compound	space group	functional	phonon cutoff frequency [1/cm]
AlSbO4	I41md	ML-r²SCAN+U	853
SrYLiTe<sub>2</sub>Se	Cmcm, #63	ML-r²SCAN+rVV10	369
RaZrF6	Cm	ML-r²SCAN	595
Ni<sub>3</sub>Mn<sub>2</sub>TiO<sub>9</sub>	P-3m1, #164	ML-r²SCAN+U	767
Li<sub>2</sub>MgBr<sub>4</sub>	Cmmm, #65	ML-r²SCAN	333
CeIrBr<sub>6</sub>	P-31c, #163	ML-r²SCAN+U+rVV10	227
Na<sub>2</sub>LiPO<sub>4</sub>	Cmc2<sub>1</sub>, #36	ML-r²SCAN	1153
Hg<sub>2</sub>Zn<sub>2</sub>OF<sub>6</sub>	Fd-3m, #227	ML-r²SCAN+U	521
Ga<sub>2</sub>Cu<sub>2</sub>Te<sub>3</sub>S<sub>2</sub>	P-3m1, #164	ML-r²SCAN+rVV10	375
PrTi	Pm-3m, #221	ML-r²SCAN	172
CsRb<sub>2</sub>Be<sub>6</sub>(AlO<sub>3</sub>)<sub>5</sub>	C2, #5	ML-r²SCAN	1095
Mn3Fe3N2	Pmmm	ML-r²SCAN	627
Hf<sub>2</sub>CuAl	P4/mmm, #123	ML-r²SCAN	296
Sr<sub>3</sub>PAs	Pnma, #62	ML-r²SCAN	271
Pd<sub>3</sub>MnSr<sub>8</sub>O<sub>16</sub>	P-4m2, #115	ML-r²SCAN+U	692
Sn<sub>3</sub>O<sub>3</sub>N<sub>2</sub>	Cmcm, #63	ML-r²SCAN	811
YInGaFeO<sub>6</sub>	R-3, #148	ML-r²SCAN	670
Ba3Al2P4	P41	ML-r²SCAN+rVV10	441
Nd12Nb3VO28	Cmcm	ML-r²SCAN+rVV10	842
Ba<sub>3</sub>GdRhO<sub>6</sub>	Pbam, #55	ML-r²SCAN	579
MnAuF5	P21/c	ML-r²SCAN	617
MgFe<sub>2</sub>F<sub>6</sub>	P4<sub>2</sub>/mnm, #136	ML-r²SCAN+U	569
NaBiMoO<sub>4</sub>(SO<sub>4</sub>)	I-4, #82	ML-r²SCAN+rVV10	1126
Pd2Cu3Sb4	P63/mmc	ML-r²SCAN	201
Na<sub>2</sub>Ho<sub>2</sub>Zr<sub>3</sub>In<sub>3</sub>F<sub>29</sub>	Cm, #8	ML-r²SCAN	659
Fe3Al	Pm-3n	ML-r²SCAN	374
Rb<sub>4</sub>Nd<sub>3</sub>ScGe<sub>4</sub>Cl<sub>24</sub>	Amm2, #38	ML-r²SCAN+rVV10	336
Sr<sub>2</sub>Zr<sub>7</sub>Se<sub>16</sub>	R-3, #148	ML-r²SCAN	261
Na<sub>4</sub>RuO<sub>4</sub>	P-1, #2	ML-r²SCAN	717
Ba<sub>6</sub>Mn<sub>4</sub>Co<sub>2</sub>Bi<sub>6</sub>O<sub>3</sub>	P-1, #2	ML-r²SCAN+rVV10	520
Sc<sub>2</sub>CaSe<sub>4</sub>	Pm, #6	ML-r²SCAN+rVV10	320
HgCu<sub>2</sub>F<sub>6</sub>	P4<sub>2</sub>/mnm, #136	ML-r²SCAN+U	520